Estimates, from a fitted model

Columns: ML-estimated thermal conductivity [W m⁻¹ K⁻¹]; ML-estimated bulk modulus [GPa]; ML-estimated atomic volume [Å³]; ML-estimated enthalpy of formation [eV/atom]; ML-estimated melting temperature T_m [K]
MnN₂ is 15.5 104 10.9 0.06 1170
LaNiSeO is 2.57 84 17.5 -2.12 1705
Sr4Ge2Se9 (Pbam) is 0.99 36.2 28 -1.43 1303
Rb₁₁Mg₂Sb₅ is 0.63 15.0 43 -0.54 947
Zn₀.₉₈Cd₀.₀₂Te is 8.2 49.8 28 -0.60 1479
KYSe₂ is 3.20 39.5 29 -2.02 1719
CoOSb is 6.3 147 14.1 -0.91 1418
PH₇Al₂O₂ is 2.91 13.0 12.3 -0.86 461
Y₁.₀₃Yb₀.₉₇Si₂O₇ is 4.52 144 12.7 -3.55 2190
TlAg₉S₅ is 0.219 54 20 -0.14 992
Ba₀.₁₅ZrBr₃.₀₈ (No. 193) is 0.78 17.4 31 -1.71 892
Na₄BeAs₂ is 2.27 25.3 25 -0.49 1047
LaPdSb is 1.75 77 25 -1.19 1637
PtOsSb is 12.6 206 17.5 -0.14 1706
Na₇NbAs₄ is 1.47 26.5 25 -0.59 1057
TiPtAs is 3.13 166 15.7 -0.81 1594